At the ML-r2SCAN+rVV10 level, ordered Cs<sub>0.5</sub>K<sub>0.5</sub>NaTe [P4mm] shows a m<sub>h</sub> of 1.54 m_e.

According to ML-r2SCAN+rVV10, C₂H₂AgN₃ [#2] has a m<sub>h</sub> of 2.79 m_e.

According to ML-r²SCAN, Sr2LaAg5S6 [C2/m] has a m<sub>h</sub> of 1.12 m_e.

At the ML-r2SCAN+rVV10 level, CdH29C24N2Cl4F7 [C2/c] shows a m<sub>h</sub> of 9.0 m_e.

At the ML-r²SCAN level, BaCuAlSe<sub>3</sub> [P2<sub>1</sub>/c] shows a m<sub>h</sub> of 1.59 m_e.

According to ML-r2SCAN+rVV10, ScTiSbO<sub>6</sub> [P6<sub>3</sub>22] has a m<sub>h</sub> of 3.03 m_e.

According to ML-r²SCAN, Na<sub>5</sub>GeAs<sub>3</sub> [P2<sub>1</sub>/c] has a m<sub>h</sub> of 1.20 m_e.

According to ML-r2SCAN+U, Sr14ZnNiO16 [P4/mmm] has a m<sub>h</sub> of 2.92 m_e.

At the ML-r2SCAN+U level, Cl1 Mn1 O6 Se2 Y1 [P1̄] shows a m<sub>h</sub> of 15.2 m_e.

According to ML-r2SCAN+rVV10, HgCdSbBr [Pmma] has a m<sub>h</sub> of 0.42 m_e.

At the ML-r2SCAN+rVV10 level, PrP<sub>2</sub>H<sub>35</sub>C<sub>15</sub>Se<sub>8</sub>O<sub>8</sub> [P-1] shows a m<sub>h</sub> of 5.7 m_e.

At the ML-r²SCAN level, Cd<sub>2</sub>AmF<sub>8</sub> [C2/m] shows a m<sub>h</sub> of 8.3 m_e.

According to ML-r²SCAN, Cu9O2(AsO4)4(OH)2 [P-1] has a m<sub>h</sub> of 11.6 m_e.

According to ML-r2SCAN+rVV10, NaSrPaPbS5 [Pbcn] has a m<sub>h</sub> of 1.02 m_e.

According to ML-r2SCAN+rVV10, ordered AuI<sub>0.75</sub>Cl<sub>0.25</sub> [Cmm2] has a m<sub>h</sub> of 0.62 m_e.

At the ML-r²SCAN level, NaCdScF<sub>6</sub> [Cmc2<sub>1</sub>] shows a m<sub>h</sub> of 7.9 m_e.

According to ML-r²SCAN, Sr<sub>2</sub>N<sub>2</sub>I [C2/c] has a m<sub>h</sub> of 4.0 m_e.

According to ML-r2SCAN+rVV10, MgSi2Se5 [P-3m1] has a m<sub>h</sub> of 1.30 m_e.

At the ML-r²SCAN level, Ba3Sr2Sc10O20 [Cmcm] shows a m<sub>h</sub> of 3.5 m_e.

At the ML-r2SCAN+rVV10 level, ZnHPO<sub>4</sub>·H<sub>2</sub>O [P-1] shows a m<sub>h</sub> of 6.7 m_e.

According to ML-r2SCAN+rVV10, AgAuC<sub>4</sub>Pd<sub>4</sub>O<sub>12</sub>F<sub>12</sub> [C2/c] has a m<sub>h</sub> of 10.9 m_e.

According to ML-r2SCAN+U+rVV10, Cs4Sb2MnCl12 [R-3m] has a m<sub>h</sub> of 1.53 m_e.

According to ML-r²SCAN, RbBrF4 [C2/c] has a m<sub>h</sub> of 13.7 m_e.

At the ML-r2SCAN+U level, K<sub>2</sub>IO<sub>2</sub>(C<sub>2</sub>O<sub>4</sub>)(CrO<sub>4</sub>)·3H<sub>2</sub>O [P-1] shows a m<sub>h</sub> of 29.1 m_e.